Task: estimate the ML-r2SCAN+rVV10 with HSE06 band edges result for P4mm BaTiO3(100) on P41212 SiO2(001).
Answer: ΔEv (film relative to the substrate) 1.83 eV

Task: estimate the ML-r2SCAN+rVV10 with HSE06 band edges result for a CaTiO3(010)/Si3Ge(112) [diamond structure (110)] junction.
Answer: ΔEv (film relative to the substrate) -3.25 eV

Task: estimate the ML-r2SCAN+rVV10 with HSE06 band edges result for a ZrCoBi(110)/LiI(111) junction.
Answer: ΔEv (film relative to the substrate) 2.63 eV

Task: estimate the ML-r2SCAN+rVV10 with HSE06 band edges result for a Zr3GeO8(001)/BaNiO3(11-20) junction.
Answer: ΔEv (film relative to the substrate) -0.07 eV

Q: What does ML-r2SCAN+rVV10 with HSE06 band edges give for P3121 Te(10-10) on Fd-3m Ca2Ta2O7(110)?
A: The ΔEv (film relative to the substrate) is 1.53 eV.

Q: What does ML-r2SCAN+rVV10 with HSE06 band edges give for Fm-3m BaS(100) on I-42d ZnSnAs2(110), fit 2?
A: The ΔEv (film relative to the substrate) is -1.33 eV.

Q: What does ML-r2SCAN+rVV10 with HSE06 band edges give for a HfS2(0001)/SnSe2(0001) junction?
A: The ΔEv (film relative to the substrate) is -0.38 eV.

Task: estimate the ML-r2SCAN+rVV10 with HSE06 band edges result for a GdAlO3(100)/CaMg2N2(0001) junction (remark: 4f levels left out).
Answer: ΔEv (film relative to the substrate) -3.45 eV

Task: estimate the ML-r2SCAN+rVV10 with HSE06 band edges result for a La2O2S(0001)/CaO(100) junction.
Answer: ΔEv (film relative to the substrate) 0.27 eV

Q: What does ML-r2SCAN+rVV10 with HSE06 band edges give for a DyCl3(001)/ZnGeAs2(100) junction (remark: 4f levels left out)?
A: The ΔEv (film relative to the substrate) is -3.67 eV.

Q: What does ML-r2SCAN+rVV10 with HSE06 band edges give for a GaSb(100)/Ba2ZrS4(001) junction?
A: The ΔEv (film relative to the substrate) is 2.12 eV.

Task: estimate the ML-r2SCAN+rVV10 with HSE06 band edges result for a Rb2O(111)/ZnSiO3(100) junction.
Answer: ΔEv (film relative to the substrate) 2.45 eV

Q: What does ML-r2SCAN+rVV10 with HSE06 band edges give for Pnma BeAl2O4(100) on P-421m AgYTe2(100)?
A: The ΔEv (film relative to the substrate) is -3.02 eV.

Q: What does ML-r2SCAN+rVV10 with HSE06 band edges give for a BaO2(001)/SnO2(110) junction?
A: The ΔEv (film relative to the substrate) is 2.45 eV.

Q: What does ML-r2SCAN+rVV10 with HSE06 band edges give for a cubic LaAlO3(110)/BaSnO3(100) junction?
A: The ΔEv (film relative to the substrate) is 0.13 eV.

Task: estimate the ML-r2SCAN+rVV10 with HSE06 band edges result for a NaHF2(01-12)/LaSb5O12(10-14) junction.
Answer: ΔEv (film relative to the substrate) -2.83 eV